Estimated by a model fitted to DFT

When W on Hf's site next to interstitial Na in m-HfO2 is calculated with ML-estimated HSE06 (remark: shallow levels aren't counted), the transition level below conduction band (+2/+1) is 2.42 eV.
When the Pt_C-Sn_C pair in diamond (C) is calculated with ML-estimated HSE06 (remark: shallow levels aren't counted), the energy of the 0/-1 transition below the conduction band bottom is 2.07 eV.
We ran surrogate HSE06 on a complex of Ag substituting for Si and Ga in place of one Si atom in c-Si (remark: shallow levels aren't counted) and found that its distance of the 0/-1 level below the conduction band is 0.48 eV.
We ran ML-HSE06 on the C_i defect next to one Bi atom in place of a host C atom in 4H-SiC (remark: shallow levels aren't counted) and found that its +2/+1 transition level relative to the CBM (downward) is 2.04 eV.
When P on N's site next to Y on Si's site in beta-Si3N4 [P63/m] is calculated with surrogate HSE06 (remark: shallow levels aren't counted), the transition level below conduction band (0/-1) is 3.57 eV.
When one Ta atom in place of a host La atom with Sc on the La sublattice as its nearest neighbour in rhombohedral LaAlO3 [R-3c] is calculated with surrogate HSE06 (remark: shallow levels aren't counted), the transition level below conduction band (+2/+1) is 1.3 eV.
We ran estimated HSE06 on substitutional Nb on the Al site and Li occupying one Al site on neighbouring sites in alpha-Al2O3 [R-3c] (remark: shallow levels aren't counted) and found that its energy of the +1/0 transition below the conduction band bottom is 7.43 eV.